ML-r2SCAN+rVV10 gives rhombohedral HgZnBeCa₂Te₅ [R3] (temperature: 300) an isotropic average of the lattice thermal conductivity tensor at 300 K without isotopic disorder (phonon Boltzmann equation, r2SCAN meta-GGA) of 0.64 W/(m·K). ML-r²SCAN gives monoclinic Cs₂SnC₄O₈ [C2/c] an isotropic average of the lattice thermal conductivity tensor at 300 K without isotopic disorder (phonon Boltzmann equation, r2SCAN meta-GGA) of 0.57 W/(m·K). ML-r²SCAN predicts that monoclinic SnZrTl₂S₄ [C2/c] has an isotropic average of the lattice thermal conductivity tensor at 300 K without isotopic disorder (phonon Boltzmann equation, r2SCAN meta-GGA) of 0.79 W/(m·K). ML-r2SCAN+U gives orthorhombic cobalt(III) oxyfluoride [Imma] (T = 300 K) a κL (isotopically pure) of 19.6 W/(m·K). ML-r2SCAN+U gives rhombohedral PbIn₂CoO₆ [R3] (T = 300 K) a κL (isotopically pure) of 6.5 W/(m·K). ML-r²SCAN gives trigonal CuCrSe₂ [P3m1] (T = 300 K) a κL (isotopically pure) of 2.55 W/(m·K). ML-r²SCAN gives triclinic Mn₈Cs₆Si₃Ge₂Se₁₃ [P1] (T = 300 K) a κL (isotopically pure) of 0.34 W/(m·K). ML-r2SCAN+rVV10 gives trigonal Y₄PbTe₇ [P-3m1] an isotropic average of the lattice thermal conductivity tensor at 300 K without isotopic disorder (phonon Boltzmann equation, r2SCAN meta-GGA) of 1.66 W/(m·K). ML-r2SCAN+rVV10 gives monoclinic C₁₂H₁₃NO₃ [P2₁] (T = 300 K) a κL (isotopically pure) of 1.45 W/(m·K). ML-r²SCAN predicts that rhombohedral Y₄Ra₃O₉ [R32] has an isotropic average of the lattice thermal conductivity tensor at 300 K without isotopic disorder (phonon Boltzmann equation, r2SCAN meta-GGA) of 1.57 W/(m·K). ML-r2SCAN+U predicts that tetragonal CoKO₂ [P4/nmm] (T = 300 K) has a κL (isotopically pure) of 8.0 W/(m·K). ML-r2SCAN+rVV10 gives HfBi8Te7S7 [P-1] (at 300 K) a κL (isotopically pure) of 1.16 W/(m·K). ML-r²SCAN predicts that orthorhombic K₃SmB₂O₆ [Pnma] (T = 300 K) has a κL (isotopically pure) of 0.92 W/(m·K). ML-r²SCAN gives hexagonal ZnNpKC₂O₈ [P6₃/mmc] (T = 300 K) a κL (isotopically pure) of 1.56 W/(m·K). ML-r2SCAN+rVV10 gives monoclinic Ga₂CaSr₂As₄ [C2/m] (T = 300 K) a κL (isotopically pure) of 2.22 W/(m·K). ML-r²SCAN predicts that Ca3Ge2As4 [P21/c] has an isotropic average of the lattice thermal conductivity tensor at 300 K without isotopic disorder (phonon Boltzmann equation, r2SCAN meta-GGA) of 3.6 W/(m·K). ML-r²SCAN gives Eu2SiO3Cl2 [I4/m] (at 300 K) a κL (isotopically pure) of 1.00 W/(m·K). ML-r²SCAN gives cubic LaTlTe₂ [Fm-3m] an isotropic average of the lattice thermal conductivity tensor at 300 K without isotopic disorder (phonon Boltzmann equation, r2SCAN meta-GGA) of 1.08 W/(m·K). ML-r²SCAN predicts that tetragonal SnBe₂SiP₄ [I-4] (T = 300 K) has a κL (isotopically pure) of 48 W/(m·K). ML-r²SCAN predicts that HgAlAsS [Pmm2] (temperature: 300) has an isotropic average of the lattice thermal conductivity tensor at 300 K without isotopic disorder (phonon Boltzmann equation, r2SCAN meta-GGA) of 2.19 W/(m·K). ML-r²SCAN predicts that monoclinic C₁₇H₁₈O₄S [P2₁] has an isotropic average of the lattice thermal conductivity tensor at 300 K without isotopic disorder (phonon Boltzmann equation, r2SCAN meta-GGA) of 1.19 W/(m·K). ML-r²SCAN gives orthorhombic Nb₂S₅ [P2₁2₁2₁] (T = 300 K) a κL (isotopically pure) of 3.6 W/(m·K). ML-r²SCAN predicts that rhombohedral elemental nitrogen [R-3m] has an isotropic average of the lattice thermal conductivity tensor at 300 K without isotopic disorder (phonon Boltzmann equation, r2SCAN meta-GGA) of 7.5 W/(m·K). ML-r²SCAN gives tetragonal strontium disulfide [I-42d] (T = 300 K) a κL (isotopically pure) of 1.76 W/(m·K).